About these data: all values are estimated by a machine-learned model of the named method and are neither calculated nor measured. Some random noise has been added.

Density functional theory with ML-estimated HSE06 puts the binding energy E_b for neutral defects (> 0 is attractive) for Pd on Zr's site next to interstitial Zr in HfZrO4 (Pc, an ordered alloy) at about 8.4 eV.
As for the W_i defect at the Pt₂Ge/Ge (111) interface (remark: an idealized interface), the energy of segregation (dopant at the optimal interface site minus dopant in the semiconductor) with ML-estimated r2SCAN comes out at -2.39 eV.
[ML-estimated HSE06] The binding energy (neutral defects, energy cost of separating the pair) for the vacancy-Zn pair (V_Ga–Zn_In) in CuAu-I ordered In0.5Ga0.5As (alloy with ordered site occupancy) is 0.56 eV.
For the binding energy (neutral defects, positive means attraction) of a pair made of a substitutional Zn atom and C in an interstitial position (Zn$_\text{Si}$–C$_\text{i}$) in silicon, ML-estimated HSE06 yields 1.9 eV.
The ML-estimated HSE06 result for the binding energy (positive if they attract) (between neutral defects) of the Ca_Si-O_Si complex in diamond cubic silicon is 3.66 eV.
For the solute segregation energy (energy with the dopant at its preferred interface site less that with it in the semiconductor) of Sb substituting for Ge at the PdSi (MnP type)/Ge (111) interface (remark: an idealized interface), ML-estimated r2SCAN yields -1.1 eV.
The E_bind (neutral pair from neutral constituents, positive = bound) that ML-estimated HSE06 assigns to Nb at an interstitial site adjacent to Pd at an interstitial site in beta-silicon nitride is 1.9 eV.
The short answer is that the ML-estimated r2SCAN dopant segregation energy (best interface site relative to the semiconductor interior, negative if the interface is preferred) for a substitutional P atom at the interface of Si (001) with an overlayer of Er₂Pt (remark: an idealized interface) is -1.3 eV.
Checked the ML-estimated HSE06 binding energy (positive if they attract) (between neutral defects) for a complex of a N interstitial and substitutional W (Nᵢ–W_Si) in diamond cubic silicon (No. 227) and got 2.0 eV.
In the ML-estimated HSE06 description of interstitial Li next to interstitial Nb in wurtzite BeO (P63mc), the binding energy (positive if they attract) (between neutral defects) is 0.3 eV.
The table lists the ML-estimated r2SCAN interfacial work of separation (both surfaces relaxed, impurity retained by the one that binds it more strongly) for a layer of Sn (100) on a substrate of Nb₂O₅ (111) with Cr at a coverage of 1.00 ML sandwiched between them (remark: not checked against measurements) as about 0.92 J/m^2.
For the vacancy-dopant cluster binding energy (amount by which the neutral cluster lies below all its isolated neutral parts) for a vacant site bordered by two Al and one Ga in substitutional positions in silicon-I, the ML-estimated HSE06 value is 3.7 eV.
The value we adopt for the ML-estimated HSE06 interstitial-to-cluster binding energy of interstitial Cr attached to the GaV complex in diamond-cubic Ge (remark: all defects neutral) is 3.06 eV.
The relaxed work of adhesion that ML-estimated r2SCAN+rVV10 assigns to an overlayer of Pd (111) on MoB₂ (10-14) with Zr at a coverage of 1.25 ML at the buried interface (remark: this method has passed no lab check, and failed one on pairs that react) is about 4.89 J/m^2.
The ML-estimated HSE06 result for the association energy (neutral pair from neutral constituents, positive means attraction) of vanadium at an interstitial site neighboring W at an interstitial site in wurtzite BeO (#186) is about 1.43 eV.
